- CsRbNa2TiO4 (Ima2), N on O's site: ML-HSE06 (remark: further charges may be stable) transition level above valence band (0/-1) 2.74 eV
- Mn5Si2 (P4/mmm): ML-r2SCAN predicted band gap 0.00 eV
- CaYAuTe3 (Cmcm): ML-HSE06 predicted band gap 1.20 eV
- Al2TaO5 (P21/c), neutral Al vacancy, Al-rich: ML-r2SCAN formation energy 1.36 eV
- RaCaAsF (I-42m): ML-r²SCAN+rVV10 bulk modulus 41.4 GPa
- Pr5Ga3 (I4/mcm): ML-r2SCAN formation energy -0.52 eV per atom
- Fd-3m lanthanum zirconate (110)/R-3m Sr3P2O8(01-12) heterointerface: ML-r²SCAN+rVV10 with HSE06 band edges valence offset (film less substrate) 0.80 eV
- AcMg2Be3Ir3 (Cmcm): ML-r2SCAN bulk modulus 112 GPa
- Ra4Co3O10 (P21/c), migration of the Co vacancy, ion charge: 2, path: the easiest: ML-r²SCAN on a learned potential's paths migration barrier 1.94 eV
- GaMn4O8 (C2/m): ML-r²SCAN+U predicted band gap 1.01 eV
- AsS (arsenic monosulfide) (Pbcn), (010)-oriented surface: ML-r²SCAN+D4 ionization potential 5.26 eV
- ScRhGe (R-3): ML-r2SCAN bulk modulus 141 GPa
- amorphous In82Ba11Al7 oxide: ML-r²SCAN+rVV10 (remark: a learned potential made the glass) formation energy -2.00 eV/atom
- SiGe9O20 (C2/m): ML-GW (G0W0@HSE06) predicted band gap 5.34 eV
- glassy P0.7Ga0.3O1.6N0.4: ML-r²SCAN with HSE06's shift (remark: a learned potential made the glass; this method failed a lab check) predicted Tauc gap 5.41 eV
- LaAgP2Se6 bilayer: ML-r²SCAN+rVV10 (remark: this method failed a lab check) work of separation 0.261 J/m²
- non-crystalline Si$_{0.44}$Al$_{0.36}$Ti$_{0.2}$O$_{x}$N$_{y}$ (N/(N+O) = 0.2): ML-r2SCAN (remark: a learned potential made the glass) formation energy -2.59 eV/atom
- MgGa2FeCo4 (P21/c): ML-r2SCAN plasma frequency 4.35 eV
- glassy 72.2SiO2-18.3Y2O3-9.5TiO2 (mol%): an ML model of a learned potential density 3.23 g/cm³
- Y2Ti3O4 (P21/c), (10-1)-oriented surface: ML-r²SCAN+rVV10 work function 2.88 eV
- Ca5Mg2Ni2Sn8 (P4): ML-r2SCAN bulk modulus 50.5 GPa
- AgCoSe2 (R-3m): ML-r²SCAN+rVV10 mean lattice thermal conductivity with one isotope of each element at 300 K by the Boltzmann equation in r2SCAN 9.5 W/(m K)
- ZrRhPdZn (F-43m): ML-r2SCAN plasma frequency 5.18 eV
- glassy Bi12Se49S39: ML-r²SCAN+rVV10 (remark: a learned potential made the glass) Young's modulus 13.2 GPa